Estimated by a model fitted to DFT

diamond-cubic Ge in Fd-3m, Ag on Ge's site next to Te on Ge's site
functional: estimated HSE06 hybrid DFT
association energy for Ag_{Ge}′ + Te_{Ge}^•• -> (Ag_{Ge}–Te_{Ge})^• (isolated defects minus complex): 1.19 eV

θ-Al2O3 in C2/m, Mn–Be complex (Mn_{Al}–Be_{i})
functional: surrogate HSE06 hybrid DFT
association energy for n-type limit, E_F = E_c (isolated defects minus complex): 0.41 eV

4H-SiC, P–vacancy complex (P_{C}–v_{C})
functional: estimated HSE06 hybrid DFT
association energy for P_{C}^• + v_{C}^•• -> (P_{C}–v_{C})^••• (isolated defects minus complex): -0.5 eV

zinc-blende GaP in F-43m, interstitial Fe next to interstitial H
functional: ML-predicted HSE06 hybrid DFT
association energy for p-type limit, E_F = E_v (isolated defects minus complex): -0.26 eV

α-quartz SiO2 in P3221, O on Si's site next to interstitial F
functional: estimated HSE06 hybrid DFT
association energy for O_{Si}′′ + F_{i}′ -> (O_{Si}–F_{i})′′′ (isolated defects minus complex): -0.71 eV

periclase (MgO), Cu–Ga complex (Cu_{Mg}–Ga_{Mg})
functional: ML-predicted HSE06 hybrid DFT
association energy for E_F = E_v + E_g/2 (isolated defects minus complex): 0.16 eV

ordered Hf0.5Zr0.5O2 in Pc, Fe–S complex (Fe_{Hf}–S_{O}), alloy in an ordered configuration
functional: ML-HSE06 hybrid DFT
association energy for neutral pair from neutral constituents (isolated defects minus complex): 1.89 eV

ZrSiO4 in I41/amd, Be on Zr's site next to interstitial Be
functional: estimated HSE06 hybrid DFT
association energy for Be_{Zr}′ + Be_{i}^•• -> (Be_{Zr}–Be_{i})^• (isolated defects minus complex): 2.24 eV

HfO2 in Pca21, N on O's site next to a vacancy of Hf
functional: surrogate HSE06 hybrid DFT
association energy for Fermi level at the host's own trapped hole's level (isolated defects minus complex): 4.01 eV

wurtzite GaN in P63mc, Al–W complex (Al_{Ga}–W_{Ga})
functional: ML-estimated HSE06 hybrid DFT
association energy for n-type limit, E_F = E_c (isolated defects minus complex): -0.01 eV

bixbyite In2O3, K–Ti complex (K_{In}–Ti_{In})
functional: ML-predicted HSE06 hybrid DFT
association energy for K_{In}′′ + Ti_{In}^• -> (K_{In}–Ti_{In})′ (isolated defects minus complex): 1.09 eV

cubic diamond (C), Be–Cl complex (Be_{i}–Cl_{i})
functional: ML-predicted HSE06 hybrid DFT
association energy for Be_{i}^• + Cl_{i}^• -> (Be_{i}–Cl_{i})^•• (isolated defects minus complex): -0.16 eV

zinc-blende GaAs in F-43m, vacancy of As next to interstitial vanadium (V, which isn't a vacancy)
functional: surrogate HSE06 hybrid DFT
association energy for v_{As}^× + vanadium_{i}^• -> (v_{As}–vanadium_{i})^• (isolated defects minus complex): 1.69 eV

c-Si, Ag–Cr complex (Ag_{Si}–Cr_{i})
functional: ML-predicted HSE06 hybrid DFT
association energy for Ag_{Si}^× + Cr_{i}^• -> (Ag_{Si}–Cr_{i})^• (isolated defects minus complex): 1.03 eV

wurtzite BeO in P63mc, In on Be's site next to interstitial Ni
functional: surrogate HSE06 hybrid DFT
association energy for In_{Be}^• + Ni_{i}^• -> (In_{Be}–Ni_{i})^•• (isolated defects minus complex): -0.78 eV

wurtzite AlN in P63mc, Si on Al's site next to Zn on Al's site
functional: ML-estimated HSE06 hybrid DFT
association energy for Si_{Al}^• + Zn_{Al}^× -> (Si_{Al}–Zn_{Al})^• (isolated defects minus complex): 0.16 eV